Estimates, from a fitted model

Each compound, then its ML-estimated total thermal conductivity [W/mK]
ZnGeSe3: 1.7
Rb2.72Dy2Cu1.28Se5: 0.9
Sr0.1Yb0.9Mg2Sb2: 2.4
K0.4Na0.6CrS2: 2.6
Na2HAsO4·H2O: 1.7
Zr0.56Nb0.56Ir0.98Sb0.9: 6.2
RbAsS2: 1.2
Er3S5 (P-1): 2.4
PrHgPS: 1.3
RbSmTeSe: 1.5
NdNaSi2O6: 2.0
GdAs3O9 (R-3): 3.8
Mn2InAgTe2Se2: 1.0
BiP2H7CBrO8: 0.9
Mn0.36Cd0.64Te: 1.5
Nd0.95La0.05TiTaO6: 2.0
Eu0.94Ba0.06O: 2.1
CuLuSBr2: 1.1
Cd0.62Sn0.38Te: 0.69
MgZrPb: 11
Cu0.45Ag0.5In0.96Ga0.04Te2 (I-42d): 1.6
BaBi2C2O8: 1.0
BaAl2GeO6: 2.9
YbHg2Sb2: 5.7
Ga2GeSe: 5.3
Zn3Sn2Se6: 1.8
Ni0.6Cr0.4N2: 21
MnPd3O4: 10
Cs3Sc2I9: 0.45
SmAlS3: 1.3
Mg0.4Ni0.6O: 17
BeSiAs2: 63